According to ML-r²SCAN with HSE06 band edges, a Tb<sub>Li</sub> center in monoclinic LiBa<sub>2</sub>ReN<sub>4</sub> (#11) (defect formation energy minimized over growth conditions) (remark: further charges may be stable) has a formation energy for E<sub>F</sub> in the middle of the band gap of -0.2 eV. At the ML-DD-RSH-CAM level, O vacancy in Na2BaNb2O7 (R32) (remark: further charges may be stable) shows an ε(0/+) − E<sub>v</sub> of 4.8 eV. According to ML-r2SCAN, tetragonal ZrMg<sub>2</sub>Ag (#139) has a plasma frequency ω<sub>p</sub> of 3.6 eV. At the ML-r²SCAN+rVV10 level, triclinic Sr(H<sub>2</sub>SO<sub>4</sub>)<sub>2</sub>(HSO<sub>4</sub>)<sub>2</sub> (#2) shows a hole effective mass m<sub>h</sub>* of 19 m0. At the ML-r2SCAN level, tetragonal Co<sub>5</sub>Ni<sub>2</sub>Pd<sub>5</sub> (#123) shows an estimated bandgap of 0.0 eV. At the ML-r²SCAN+rVV10 level, the W (110)–HfC (001) interface (remark: this method failed a lab check) shows a W<sub>sep</sub> of 3.6 J/m². At the ML-r2SCAN level, the ZnS (110)–YS interface shows a γ<sub>int</sub> of -0.6 J/m². According to ML-r2SCAN, an isolated La impurity in cubic copper (Cu) (#229) has a solution energy E<sub>sol</sub> (elemental solute reference) of 2.3 eV. At the ML-RPBE level, the (10-10) surface of Te2S (P63mc) shows a hydrogen adsorption energy calculated with the RPBE functional of 0.3 eV. At the ML-r2SCAN level, tetragonal BaSrH<sub>9</sub>Pd<sub>3</sub> (#123) shows a plasma frequency ω<sub>p</sub> of 4.5 eV. According to ML-r²SCAN+rVV10, amorphous NbTeO<sub>x</sub> (Nb:Te = 89:11) (remark: a learned potential made the glass) has a modulus of elasticity in tension of 64 GPa. According to ML-r²SCAN+rVV10 with HSE06 band edges, Ni(001) on MgWO4(010) (wolframite structure) has a Φ<sub>Bn</sub> of 0.7 eV. At the ML-r²SCAN+rVV10 level, Ag(111) on GeO2(0001) (quartz structure) (remark: this method failed a lab check) shows a W<sub>sep</sub> of 0.4 J/m². At the ML-r2SCAN level, tetragonal Sc<sub>3</sub>MgPd<sub>12</sub> (#83) shows a shear modulus of 56 GPa. At the ML-HSE06 + spin-orbit coupling level, the Si<sub>0.4375</sub>Ge<sub>0.53125</sub>Sn<sub>0.03125</sub>/GaAs<sub>0.8125</sub>P<sub>0.125</sub>Sb<sub>0.0625</sub> heterojunction on GaAs(110) (remark: this method failed a lab check) shows a valence band lineup (Si<sub>0.4375</sub>Ge<sub>0.53125</sub>Sn<sub>0.03125</sub> measured from GaAs<sub>0.8125</sub>P<sub>0.125</sub>Sb<sub>0.0625</sub>) of 0.3 eV. According to ML-HSE06, Mg6VO8 (Fm-3m) has an optical permittivity ε<sub>opt</sub> of 3.3. At the ML-r2SCAN level, the (1 0 0) surface plane of cubic MgPd<sub>3</sub>Se<sub>4</sub> (#218) shows a WF of 5.2 eV. According to ML-r2SCAN, a-SiO<sub>2</sub> with a Hf<sub>3</sub>Si overlayer (remark: a learned potential made the glass) has an unrelaxed work of separation of 2.5 J/m². According to ML-r²SCAN with HSE06 band edges, a H<sub>i</sub> center in tetragonal YScAl<sub>2</sub>O<sub>6</sub> (#88) (remark: further charges may be stable) has an ε(0/+) − E<sub>v</sub> of 4.3 eV. According to ML-r²SCAN+rVV10, the Co (0001)–rutile-type SiO<sub>2</sub> (110) interface (remark: this method failed a lab check) has a W<sub>sep</sub> of 1.2 J/m². According to ML-r2SCAN, the (10-17) surface plane of rhombohedral BiAuTe<sub>2</sub> (#166) has a surface energy of 0.2 J/m². At the ML-r2SCAN level, orthorhombic Mg<sub>3</sub>TaAs<sub>3</sub>O (#62) shows a hole effective mass m<sub>h</sub>* of 0.6 m0. According to ML-r2SCAN, cubic NaSr<sub>6</sub>Nb<sub>2</sub>O<sub>9</sub> (#225) has a shear modulus of 64 GPa. According to ML-r²SCAN+U, FePO4 (Cmmm) (remark: without LO-TO splitting) has an ω<sub>max</sub>(Γ) of 941 cm-1.